Predictions of a model fitted to DFT for real and hypothetical materials.

Compound & Symmetry & Method & Remark & Result \\
\hline
monoclinic Pr$_{2}$ZrTiSe$_{2}$O$_{5}$ & C2/m & ML-r2SCAN & - & static dielectric constant κ 39.7 \\
PbTiO$_{3}$(100) [Pm$\bar{3}$m] contacted by PtSn(10$\bar{1}$1) [P6$_{3}$/mmc] & - & ML-r2SCAN+rVV10 with HSE06 band edges & this method failed a lab check & Schottky barrier to the conduction band 0.46 eV \\